Surrogate-model predictions

crystal; symmetry; system; functional; binding energy (positive if they attract) (Fermi level at the conduction band's bottom) [eV]
zinc-blende SiGe; -; complex formed by a Na interstitial defect and Cr on the Si site (Na_i–Cr_Si), modeled as an ordered alloy; ML-predicted HSE06; 0.6
cubic BAs; F-43m, no. 216; complex formed by Zr on the B site and W on the B site (Zr_B–W_B); ML-estimated HSE06; 0.37